Output of a DFT surrogate.

Formula, Symmetry, Theory, Imaginary part of the dielectric constant due to interband transitions at 1.5 eV
Ta4Ti6Nb36Rh9Au, No. 156, ML-r²SCAN, 43.1
UCuC2, No. 129, ML-r²SCAN, 24.4
Sr7La19Zn2Ge7Mo7N2, No. 123, ML-r²SCAN+rVV10, 21.6
Y2F4In5, Immm, ML-r²SCAN, 16.6